Properties predicted by machine learning for materials that may not exist (not simulated directly):

Calculations on NiAg4Sn4Au (Amm2) with ML-r2SCAN yield a v$_m$ of 1.74 km/s.
Calculations on AgLaSrS$_2$Se (Cmcm) with ML-r²SCAN+rVV10 yield a v$_m$ of 2.22 km/s.
With ML-r²SCAN+rVV10, we obtain for Ta$_7$H$_5$O$_2$Cl (P2$_1$) a v$_m$ of 2.38 km/s.
With ML-r²SCAN+U, we obtain for Cr$_2$Y$_2$CaO$_7$ (I4/mmm) a v$_m$ of 4.91 km/s.